Estimated by a model fitted to DFT

Task: estimate the ML-estimated r²SCAN+rVV10 result for CuAu(101) on Zr-ended CaZrO3(010) (orthorhombic perovskite structure) (remark: this method failed a lab check: a work of adhesion's change between two substrates).
Answer: work of separation 1.18 J m⁻²

Q: What does ML-estimated r²SCAN+rVV10 give for a film of NbO(100) on BaZnO2(01-12) (remark: this method failed a lab check: work of separation)?
A: The work of separation is 2.2 J m⁻².

Task: estimate the ML-estimated r²SCAN+rVV10 result for the Ru(0001)–B-type pentoxide-type Ta2O5(110) interface (remark: this method failed a lab check: a work of adhesion's change between two substrates).
Answer: work of separation 1.48 J m⁻²

Task: estimate the ML-estimated r²SCAN+rVV10 result for a film of AuZn(111) on hexagonal CdSe(0001)B (remark: this method failed a lab check: work of separation).
Answer: work of separation 1.33 J m⁻²

Q: What does ML-estimated r²SCAN+rVV10 give for Pm-3n Mo3Ga(100) on Pm-3m NbO(100)?
A: The work of separation is 4.13 J m⁻².

Task: estimate the ML-estimated r²SCAN+rVV10 result for a film of SrRuO3(100) on ScPd3(110).
Answer: work of separation 2.91 J m⁻²

Task: estimate the ML-estimated r²SCAN+rVV10 result for a film of NbP(103) on CuSe2(001).
Answer: work of separation 1.29 J m⁻²

Task: estimate the ML-estimated r²SCAN+rVV10 result for a film of β-MoTe2(001) on BaNb7O9(001).
Answer: work of separation 0.81 J m⁻²

Q: What does ML-estimated r²SCAN+rVV10 give for a film of Mo(100) on Cu2HgSiTe4(001) (remark: this method failed a lab check: work of separation)?
A: The work of separation is 3 J m⁻².

Task: estimate the ML-estimated r²SCAN+rVV10 result for Fd-3m C(110) on Pa-3 ZnSe2(110).
Answer: work of separation 1.54 J m⁻²

Task: estimate the ML-estimated r²SCAN+rVV10 result for Pnma Ir2Si(010) on Fm-3m HfB12(100).
Answer: work of separation 4.46 J m⁻²

Task: estimate the ML-estimated r²SCAN+rVV10 result for a film of W5Si3(101) on RhF3(01-12) (remark: this method failed a lab check: work of separation).
Answer: work of separation 3.04 J m⁻²

Task: estimate the ML-estimated r²SCAN+rVV10 result for a film of Fe3Al(100) on Dy(10-10).
Answer: work of separation 3.15 J m⁻²

Q: What does ML-estimated r²SCAN+rVV10 give for a film of PtAl(111) on Rb2Te(111) (remark: this method failed a lab check: work of separation)?
A: The work of separation is 0.69 J m⁻².

Q: What does ML-estimated r²SCAN+rVV10 give for a film of AlInP2(100) [zincblende (110)] on AuBr(001)?
A: The work of separation is 0.2 J m⁻².

Task: estimate the ML-estimated r²SCAN+rVV10 result for Fm-3m TaN(100) on Cmcm ScGe(001).
Answer: work of separation 1.89 J m⁻²

Q: What does ML-estimated r²SCAN+rVV10 give for a film of CrB(111) on tetragonal BaTiO3(100) (remark: this method failed a lab check: work of separation)?
A: The work of separation is 1.72 J m⁻².

Q: What does ML-estimated r²SCAN+rVV10 give for a film of PtSi(101) on PrPt2(110)?
A: The work of separation is 3.1 J m⁻².

Q: What does ML-estimated r²SCAN+rVV10 give for a film of RuAl(100) on hexagonal BN(0001) (remark: this method failed a lab check: work of separation)?
A: The work of separation is 1.48 J m⁻².

Task: estimate the ML-estimated r²SCAN+rVV10 result for a film of TmMg(100) on Na(110).
Answer: work of separation 0.93 J m⁻²

Task: estimate the ML-estimated r²SCAN+rVV10 result for a film of TiRu(110) on MoB2(01-12).
Answer: work of separation 4.07 J m⁻²

Q: What does ML-estimated r²SCAN+rVV10 give for a film of W2B(211) on Ga(111)?
A: The work of separation is 3.24 J m⁻².

Q: What does ML-estimated r²SCAN+rVV10 give for a film of Ca4As2O(001) on ScNiBi(110)?
A: The work of separation is 0.92 J m⁻².

Q: What does ML-estimated r²SCAN+rVV10 give for a film of SrHfO3(001) on LiAlGe(110)?
A: The work of separation is 1.8 J m⁻².

Task: estimate the ML-estimated r²SCAN+rVV10 result for a film of NbPd3(101) on KNdS2(0001) (remark: this method failed a lab check: work of separation).
Answer: work of separation 0.65 J m⁻²

Task: estimate the ML-estimated r²SCAN+rVV10 result for a film of LaGa2(10-11) on ScAl3(110).
Answer: work of separation 2.09 J m⁻²

Q: What does ML-estimated r²SCAN+rVV10 give for the Fe(110)–TiO2-terminated cubic perovskite-type SrTiO3(001) interface (remark: this method failed a lab check: a work of adhesion's change between two substrates)?
A: The work of separation is 1.95 J m⁻².

Task: estimate the ML-estimated r²SCAN+rVV10 result for a film of AgCl(110) on Cu2GeSe3(010).
Answer: work of separation 0.78 J m⁻²

Task: estimate the ML-estimated r²SCAN+rVV10 result for a film of Tl(10-11) on TeO2(101) (remark: this method failed a lab check: work of separation).
Answer: work of separation 0.59 J m⁻²

Q: What does ML-estimated r²SCAN+rVV10 give for a film of LaNi2(110) on Lu2WO6(101) (remark: this method failed a lab check: work of separation)?
A: The work of separation is 1.89 J m⁻².

Q: What does ML-estimated r²SCAN+rVV10 give for a film of Ta2Se(001) on Hf5Te4(100)?
A: The work of separation is 0.29 J m⁻².

Task: estimate the ML-estimated r²SCAN+rVV10 result for a film of Nb2Se3(10-1) on 4H SiC(11-20) (remark: this method failed a lab check: work of separation).
Answer: work of separation 0.61 J m⁻²